| Compound | Space group | System | Functional | Remark | Result |
|---|---|---|---|---|---|
| TlNb3O8 | No. 11 | - | ML-r2SCAN and r2SCAN+rVV10 | - | high-frequency dielectric constant 4.67 |
| Sc2TiCu3 | No. 123 | - | ML-DFT-r2SCAN | - | formation energy from the elements -0.19 eV per atom |
| Al0.0625Ga0.9375As0.5Sb0.5/In0.25Ga0.75As on InP(110) | - | - | ML-HSE06+SOC | this method failed a lab check | valence band lineup (first layer measured from the second layer) 0.29 eV |
| amorphous Se23Ta17Te60 | - | - | ML-r2SCAN+rVV10 | a learned potential made the glass | formation energy relative to the pure elements -0.22 eV per atom |
| Mg4CoCu3 | Pmm2 | - | ML-r2SCAN+rVV10, quasi-harmonic to first order | - | r2SCAN-calculated average linear thermal expansivity at T = 300 K 16.8 ×10⁻⁶ K⁻¹ |
| Ho4B6O15 | No. 15 | - | ML-DFT-r2SCAN | - | modulus of elasticity in shear 102 GPa |
| glassy Zn-Ge-In-O (cation ratio Zn:Ge:In = 60:32:8) | - | - | ML-r2SCAN+rVV10 | a learned potential made the glass | formation energy relative to the pure elements -1.67 eV per atom |
| HfRh3/Ga2AsSb (001) | - | - | ML-DFT-r2SCAN | - | interface energy E_int 0.34 J m-2 |
| NaIn4As3 | No. 166 | - | ML-DFT-HSE06 | - | predicted VBM–CBM gap 0.04 eV |
| PrPd2Ba2(111) surface | No. 70 | - | ML-RPBE | - | E_ads(N) from RPBE -0.80 eV |
| amorphous Sb15Ge8Se58Te19 | - | - | ML-DFT-r2SCAN | a learned potential made the glass | static dielectric constant 19.5 |
| GaInGeS4 | No. 62 | neutral germanium vacancy (VGe), Ge-rich | ML-DFT-r2SCAN | - | ΔE_f 1.95 eV |
| Rb2Mg3Te4 | No. 72 | - | ML-r2SCAN+rVV10 | - | formation energy from the elements -1.19 eV per atom |
| NdIr2Zn9(100) surface | No. 141 | - | ML-BEEF-vdW, on RPBE's structures | - | energy of adsorption E_ad of oxygen at the BEEF-vdW level -0.99 eV |
| Ba3OAs | No. 63 | - | ML-r2SCAN+rVV10 | - | plasma frequency 1.54 eV |
| amorphous As14Si6Te55Se25 | - | - | ML-r2SCAN+D3 | a learned potential made the glass | energy of formation (E_form) 0.03 eV per atom |
| Fe (110) coating on LaScO3 (010) | - | - | ML-r2SCAN+rVV10 | this method failed a lab check | ideal work of separation 1.77 J m-2 |
| CaAuZn2Ge | No. 164 | - | ML-DFT-r2SCAN | - | modulus of elasticity in shear 25.5 GPa |
| glassy Nb-Hf-Ti-O (cation ratio Nb:Hf:Ti = 76:20:4) | - | - | ML-r2SCAN with HSE06's shift | a learned potential made the glass; this method failed a lab check | predicted Tauc gap 4.20 eV |
| YMg4Ga7Ru4 | C2/m | - | ML-DFT-r2SCAN | - | compression modulus 112 GPa |
| glassy Mg56.5O17.4N26.1 | - | - | ML-r2SCAN+rVV10 | a learned potential made the glass | formation energy relative to the pure elements -1.39 eV per atom |
| YCuSi | P63/mmc | - | ML-DFT-r2SCAN | - | modulus of elasticity in shear 63 GPa |
| TbPO4 | No. 141 | terbium-site vanadium, in the growth that favours it most | ML-r2SCAN with HSE06 band edges | further charges may be stable | defect formation energy at mid-gap 1.19 eV |
| junction between AlxGa1−xSb (x = 0.6875) and AlxGa1−xAs (x = 0.3125), pseudomorphic on InAs(110) | - | - | ML-HSE06+SOC | this method failed a lab check | valence band lineup (first layer measured from the second layer) 0.27 eV |